Predictions of a model fitted to DFT (not calculations).

formula	symmetry	system	theory	remark	result
Hf0.85Mg0.09La0.06O0.75N0.75 glass	-	-	ML-r2SCAN+rVV10	a learned potential made the glass	Young's modulus of elasticity 154 GPa
Ta3AsS6	P63	B on Ta's site	ML-DD-RSH-CAM	further charges may be stable	charge-state transition level (0/+) referenced to the VBM 0.2 eV
Au1 Pd2 Pt4	C2/m	neutral missing platinum atom, Pt-rich conditions	ML-r2SCAN meta-GGA	-	E_form 0.7 eV
sodium lutetium sulfide (0001)/lithium cyanamide (101) heterojunction	-	-	ML-r2SCAN+rVV10 with HSE06 band edges	-	VBO (NaLuS2 relative to Li2CN2) 0.6 eV
(Pb,Sr)O_x-inserted amorphous SiO2/HfO2 (inserted cations: 50% Pb, 50% Sr)	-	-	ML-r2SCAN meta-GGA	a learned potential made the glass; this method failed a lab check; the HfO2 is largely crystalline	threshold voltage shift ΔV_th -1.10 V
barium indate (100)/zirconium monotelluride (10-10) stack	-	-	ML-r2SCAN+rVV10	this method failed a lab check	separation work 1.5 J/m^2
non-crystalline W0.75Sr0.25O1.098N0.935	-	-	ML-r2SCAN meta-GGA	a learned potential made the glass	low-frequency dielectric constant 15
Cd2 O3 Zn1	Imm2	silver substituting for cadmium	ML-r2SCAN with HSE06 band edges	further charges may be stable	charge-state transition level (-/0) referenced to the VBM 1.0 eV
Ba3 Be1 O4	R-3m	-	ML-r2SCAN meta-GGA	-	shear modulus of elasticity 30 GPa
I4/mmm ZrAl3(101) on Fd-3m Ca2Ta2O7(110)	-	-	ML-r2SCAN+rVV10 with HSE06 band edges	this method failed a lab check	n-type Schottky barrier 0.9 eV
N5 Nb1 Sc3 Ti1 W1	Pmmn	(021)-oriented surface	ML-r2SCAN meta-GGA	-	work function 3.1 eV
Sr2Mg3F10	C2/m	(001) surface	ML-r2SCAN meta-GGA	-	valence band maximum below the vacuum level 8.5 eV
In0.9375Al0.0625As0.875Sb0.125/ZnSe0.5Te0.5 on InP(001)	-	-	ML-HSE06 + SOC	this method failed a lab check	CBO (ZnSe0.5Te0.5 relative to In0.9375Al0.0625As0.875Sb0.125) 1.0 eV
Br2 Cl3 I4 Pb3 Tl3	Pmmn	-	ML-r2SCAN+rVV10	-	conduction-band effective mass 0.5 m0
Ca1 La4 Mo2 O12	P21	-	ML-r2SCAN+U and PBEsol+U	-	ion-clamped dielectric constant 5.0
Cu1 Sc1	Pm-3m	diffusion of interstitial copper, path: the easiest	ML-r2SCAN on a learned potential's paths	-	E_m 0.2 eV
Al31 As31 Po1 Zn1	R3m	-	ML-HSEsol	-	ε_s 10
F8 Ge1 Pt1 Sr1	C2	-	ML-r2SCAN meta-GGA	-	conduction-band effective mass 5 m0
bcc V	-	palladium dissolved at low concentration	ML-r2SCAN meta-GGA	-	heat of solution ΔH_sol from the pure element -1.0 eV
Ge1 Hg1 O5 Si1	C2/c	-	ML-r2SCAN meta-GGA	without LO-TO splitting	highest-frequency Γ mode without LO–TO splitting 974 1/cm
La3 Sc1 Se6	R-3	-	ML-G0W0 with spin-orbit coupling	-	estimated band gap 3.5 eV
R-3m HgIn(11-20) on Fd-3m C(100)	-	-	ML-r2SCAN+rVV10 with HSE06 band edges	this method failed a lab check	n-type Schottky barrier 4.3 eV
antimony(01-12)/1L bismuth oxybromide contact	-	-	ML-r2SCAN+rVV10 with HSE06 band edges	this method failed a lab check	n-type Schottky barrier -0.3 eV
Co2 Mn2 O7	Fd-3m	-	ML-r2SCAN+U	-	estimated band gap 1.0 eV
Ta3B4 on GaAs(001)	-	-	ML-r2SCAN meta-GGA	-	specific interface energy γ_i 1.8 J/m^2
Cu3NiO(PO4)2	P21/c	neutral Ni vacancy, Ni-rich	ML-r2SCAN+U	-	E_form 4.7 eV
Ca1 O9 Si4	P-6c2	-	ML-r2SCAN meta-GGA	-	ε_s 7
Ba14Th2Al3B9O36	P1	-	ML-r2SCAN meta-GGA	-	E_form -3.2 eV/atom
Br6 I1 Np1 Tl6	R-3	at a temperature of 300 K	ML-r2SCAN+rVV10	-	monoisotopic lattice thermal conductivity 0.4 W m-1 K-1
Ge41As26Se33 glass (at.%)	-	-	an ML model of a learned potential	-	ρ_mass 4.7 g/cm3
CaSn0.5Ti0.5O3/LaGa0.5In0.5O3 heterojunction, strained to LSAT (001)	-	-	an ML model of a dielectric-dependent hybrid + SOC	this method failed a lab check	CBO (LaGa0.5In0.5O3 relative to CaSn0.5Ti0.5O3) 0.6 eV
K1 O4 Rh1 Sn1	Imma	-	ML-r2SCAN meta-GGA	-	m_h 4 m0